film of F-43m TiPtGe(110) on Pm-3m SrTiO3(110) by ML-r2SCAN+rVV10 with HSE06 band edges -> valence band offset ΔEv (positive if lower in the substrate) 2.92 eV